* CaZrxTi1−xO3 (x = 0.25)/Ba0.5Ca0.5Sn0.75Ti0.25O3 heterojunction, coherently strained to (001)-oriented SrTiO3: an ML model of a dielectric-dependent hybrid + spin-orbit coupling (remark: this method failed a lab check) electron barrier from the first layer into the second 0.70 eV
* CoIr [Pmma], (201) surface: ML-r²SCAN work function 5.07 eV
* amorphous arsenic-hydrogen (75 at.% As and 25 at.% H, ρ = 2.096 g/cm³): ML-r²SCAN (remark: a learned potential made the glass) static dielectric constant 14.0
* MgGeSb2 [I-42d], selenium on the antimony site (SeSb): ML-HSE06 (remark: further charges may be stable) transition level above valence band (+1/0) 0.48 eV
* Ba2BN2I [Pnma], neutral I vacancy, I-rich: ML-r²SCAN defect formation energy 4.08 eV
* intermetallic ZnSnLi2 [P-4m2]: ML-r2SCAN+rVV10 energy of formation -0.32 eV per atom
* In7Si23Ni35 [P-1]: ML-r²SCAN mean linear thermal expansion at 300 K 11.4 ppm/K
* amorphous In–Sb–Te–Se (11 at.% In, 13 at.% Sb, 17 at.% Te and 59 at.% Se): ML-r²SCAN (remark: a learned potential made the glass) static dielectric constant 24.7
* thallium silver yttrium chloride TlAgYCl5 [C2/c]: ML-r2SCAN+rVV10 hole mass 3.20 m_e
* sodium thallium cadmium fluoride Na3Tl3CdF8 [R-3]: ML-r²SCAN mean electron mass 0.75 electron masses
* calcium zirconium oxide Ca6ZrO8 [Fm-3m]: ML-r²SCAN mean linear thermal expansion at 300 K 11.1 ppm/K
* amorphous Si–P–Te–Se (6 at.% Si, 45 at.% P, 29 at.% Te and 20 at.% Se): ML-r2SCAN with HSE06's shift (remark: a learned potential made the glass; this method failed a lab check) predicted Tauc gap 0.90 eV